Estimated by a model fitted to DFT

monoclinic HfO2, 1NN complex of an interstitial Ni atom with the Sr_Hf substitutional defect by ML-estimated HSE06 -> complex binding energy, Sr_Hf(0) + Ni_i(+2) → Sr_Hf–Ni_i(+2) 1 eV
4H-SiC, complex of P at a C site and Te substituting for Si by ML-estimated HSE06 -> energy gain upon P_C(+1) + Te_Si(0) → P_C–Te_Si(+1) 0.34 eV
α-Al2O3, Sn substituting for Al next to a vacancy on the O site by ML-HSE06 -> complex binding energy for total charge -1 1.88 eV
monoclinic Ga2O3, Te at a site normally held by O with B substituting for Ga as its nearest neighbour by surrogate HSE06 -> neutral-state association energy 1.05 eV